Formula	Symmetry	Theory	Smallest intraband plasma frequency [eV]
Fe2Rh3	I4/mmm	ML-r2SCAN meta-GGA	4.57